# ML estimates

compound	functional	remark	electron barrier [eV]
spinel MgIn2S4 (100) with an AlB2-type ThNi2 (10-11) overlayer	ML-r2SCAN+rVV10 with HSE06 band edges	this method failed a lab check	0.16
rhombohedral CuAlO2 (01-12) with a 1T'-MoTe2 (001) overlayer	ML-r2SCAN+rVV10 with HSE06 band edges	this method failed a lab check	2.25
orthorhombic As2SO6 (001) with an orthorhombic ZrGe2 (010) overlayer	ML-r2SCAN+rVV10 with HSE06 band edges	this method failed a lab check	2.32
monoclinic YTaO4 (001) with a C15 ZrW2 (110) overlayer	ML-r2SCAN+rVV10 with HSE06 band edges	this method failed a lab check	1.30
I41md TaAs(001) on P-421m AgYTe2(101)	ML-r2SCAN+rVV10 with HSE06 band edges	this method failed a lab check	0.66
monoclinic Ba3As14 (010) with a tetragonal NbP (001) overlayer	ML-r2SCAN+rVV10 with HSE06 band edges	this method failed a lab check	1.10
α-BiTaO4 (010) with a body-centered tetragonal In (001) overlayer	ML-r2SCAN+rVV10 with HSE06 band edges	this method failed a lab check	1.44
P4/mmm TiAl(001) on P42/mbc SeO2(100)	ML-r2SCAN+rVV10 with HSE06 band edges	this method failed a lab check	2.12
hexagonal CaAgP (10-10) with a hexagonal Cr2AlC (0001) overlayer	ML-r2SCAN+rVV10 with HSE06 band edges	this method failed a lab check	-0.08
tetragonal SmSF (001) with a hexagonal Ti (0001) overlayer	ML-r2SCAN+rVV10 with HSE06 band edges	this method failed a lab check; 4f levels left out	-0.33
rhombohedral RbLuS2 (0001) with an orthorhombic Ag3Sn (100) overlayer, lattice match 2	ML-r2SCAN+rVV10 with HSE06 band edges	this method failed a lab check	2.98
hexagonal AlN (0001)A with a C40 NbGe2 (0001) overlayer, lattice match 3	ML-r2SCAN+rVV10 with HSE06 band edges	this method failed a lab check	2.84
monoclinic Bi2Se3O10 (11-1) with an orthorhombic V3B4 (001) overlayer	ML-r2SCAN+rVV10 with HSE06 band edges	this method failed a lab check	1.29
rhombohedral InSe (0001) with an orthorhombic NiSi (001) overlayer	ML-r2SCAN+rVV10 with HSE06 band edges	this method failed a lab check	-0.20
cubic Si (110) with a hexagonal PtSn (10-11) overlayer	ML-r2SCAN+rVV10 with HSE06 band edges	this method failed a lab check	0.72
Fm-3m CoSi2(111) on F-43m YNiBi(110)	ML-r2SCAN+rVV10 with HSE06 band edges	this method failed a lab check	0.08